These calculated values have been blurred a little, so none is exact.

In this work, the donor ionization energy (+/0) for the complex formed by arsenic incorporated on the silicon sublattice and nitrogen incorporated on the oxygen sublattice (AsSi–NO) in quartz (silica) (P3₂21) at the approximate HSE06 level is about 6.02 eV.
For the complex formed by silicon incorporated on the aluminum sublattice and interstitial oxygen (Si_Al–Oᵢ) in alpha-aluminum oxide, the association energy (neutral pair from neutral constituents, positive = bound) at the approximate HSE06 level of theory is 3.85 eV.
Checked the approximate HSE06 association energy (neutral pair from neutral constituents, positive = bound) for the complex formed by carbon incorporated on the oxygen sublattice and strontium incorporated on the zirconium sublattice (CO–SrZr) in monoclinic zirconium dioxide (remark: the host may rearrange around Sr_Zr(0)) and got about 4.8 eV.
With exchange and correlation described by approximate r2SCAN, the upper-bound migration barrier for 3D percolation for Ti migration by the vacancy mechanism in Ga2O3 (C2/m, β-phase, on Ga's site, paired with a vacancy of Ga, charge -2) is 3.60 eV.
If you need the metastable (2+/+) defect level above the top of the valence band for the complex formed by oxygen incorporated on the phosphorus sublattice and an indium vacancy defect (OP–VIn) in indium phosphide (InP) (remark: O_P–v_In(+2) can rearrange into a lower defect; O_P–v_In can rearrange into a lower defect; the host may rearrange around O_P–v_In(+2)), approximate r2SCAN gives -0.37 eV.
For reference, the approximate r2SCAN E(d = 4.02 Å) − E(nearest pair) for q = 0 (lowest found) for the complex formed by fluorine incorporated on the oxygen sublattice and yttrium incorporated on the hafnium sublattice (FO–YHf) in polar orthorhombic hafnia (Pca2₁) is about 0.12 eV.
Within approximate r2SCAN, the E_mig along [0 0 1] for the tungsten–vacancy pair moving on the germanium sublattice in rutile germania (P4₂/mnm, doubly negative) comes to 4.62 eV.
With the approximate HSE06 functional, the metastable (3-/4-) defect level below the bottom of the conduction band for Ga on Hf's site next to N on O's site in HfZrO4 (Pc, an ordered alloy) (remark: Ga_Hf–N_O(-4) can rearrange into a lower defect; some electrons of Ga_Hf–N_O(-4) may be the host's own; the host may rearrange around Ga_Hf–N_O(-4)) works out to about 0.31 eV.
The approximate r2SCAN functional places the GB segregation free energy for the W impurity in Au at T = 650 K at -0.17 eV.
The approximate HSE06 with spin–orbit coupling Ev(In₀.₃₁₂₅Ga₀.₆₈₇₅As₀.₉₃₇₅Sb₀.₀₆₂₅) - Ev(Al₀.₈₇₅Ga₀.₁₂₅As₀.₆₂₅Sb₀.₃₇₅) for In0.3125Ga0.6875As0.9375Sb0.0625/Al0.875Ga0.125As0.625Sb0.375 on In0.625Ga0.375P(001) is 0.29 eV.
Density functional theory with approximate HSE06 puts the association energy (Fermi energy at mid-gap, positive = bound) for the complex formed by aluminum incorporated on the gallium sublattice and an oxygen vacancy defect (AlGa–VO) in IGZO (InGaZnO₄) (P2/m, chemically ordered alloy) at 0.42 eV.
The predicted E(d = 4.52 Å) − E(nearest pair) for q = 0 (lowest found) for the complex formed by a substitutional germanium dopant and a substitutional tin dopant (GeSi–SnSi) in silicon (Si), using approximate r2SCAN, is -0.13 eV.
The approximate HSE06 E_mig along [0 1 0] for the fluorine–vacancy pair moving on the nitrogen sublattice in orthorhombic disilicon dinitride oxide (Cmc2₁, triply positive) (remark: r2SCAN's barrier changed by -0.31 eV from the smaller supercell to the larger, so it may not be converged in the cell's size; The guest and the vacancy have formal charges of one sign, so they may repel, and be kept together only by the definition; At the highest saddle the closed shell isn't the lowest electronic state) is 4.04 eV.
If approximate HSE06 is used for the complex formed by aluminum incorporated on the hafnium sublattice and a hydrogen interstitial defect (Al_Hf–Hᵢ) in HZO (HfZrO₄) (Pc, chemically ordered alloy), the resulting metastable (-/2-) defect level above the top of the valence band is about 3.6 eV.
